Machine-learning estimates, not calculations

With estimated HSE06, we obtain for an oxygen interstitial beside yttrium substituting for hafnium in monoclinic HfO2 (remark: shallow levels aren't counted) a location of ε(+2/+1) above the valence band edge of 0.24 eV.